Compound; Space group; Case; Method; Remark; Result
amorphous Be0.9Si0.1O1.1/GaN heterojunction; -; -; ML-r²SCAN with hybrid band edges; "a learned potential made the glass; this method failed a lab check"; ΔEc (insulator relative to the semiconductor) 3.31 eV
CdAl2GeAs4; P-42m; (101) surface; ML-r²SCAN+rVV10; -; specific surface energy 0.86 J/m^2